# ML estimates for known or invented materials (not first-principles results)

- Si31.3Sr5.7Al3.7O30.2N29.1 glass: ML-DFT-r2SCAN (remark: a learned potential made the glass) dielectric constant κ (static) 8
- In23.3Sn9.2Ga3.1Al2.7O61.8 glass: ML-DFT-r2SCAN (remark: a learned potential made the glass) dielectric constant κ (static) 15
- Ba2CaWO6(110)/Ag2BaSnSe4(010) stack: ML-r2SCAN+rVV10 with HSE06 band edges valence band lineup (film measured from the substrate) -3.0 eV
- K2PdSe16 (P42/nbc, tetragonal): ML-r2SCAN+rVV10 average lattice thermal conductivity κL at 300 K without isotope scattering (Boltzmann transport equation, r2SCAN) 0.3 W/m·K
- Os(0001)/1L-α-In2Se3 (octahedral In down): ML-r2SCAN+rVV10 unrelaxed separation energy per unit area 2.5 J m⁻²
- MgTiO3 (Amm2): ML-DFT-r2SCAN shear modulus of elasticity 68 GPa
- Al3OF7 (C2, monoclinic): ML-DFT-r2SCAN electron band mass 0.5 m_0
- NbVB3 (101) (Cmcm, orthorhombic): ML-DFT-PBEsol workfunction 4.5 eV
- K2PdSe2Cl6 (P-1, triclinic), V_{K} migration, ion charge: 1, path: the easiest: ML-r2SCAN+rVV10 on a learned potential's paths migration energy ΔEm 0.6 eV
- amorphous Y0.5Sr0.5O0.76N0.33 on GaN: ML-r2SCAN with hybrid band edges (remark: a learned potential made the glass; this method failed a lab check) electron injection barrier 0.5 eV
- Ca3Sc7V7In2Si7 (I4mm, tetragonal): ML-DFT-r2SCAN predicted E_gap 0.0 eV
- Ru (P63/mmc, hexagonal), isolated Cu solute atom: ML-DFT-r2SCAN solution enthalpy referenced to the pure solute element 0.9 eV